# A fitted model's guesses for possibly hypothetical materials (not calculations)

amorphous Al45La39Sb16 oxide | an ML model of a learned potential | mass per unit volume 4.7 g/cm³
amorphous Al65Mg26Ti9 oxide | an ML model of a learned potential | mass per unit volume 3.0 g/cm³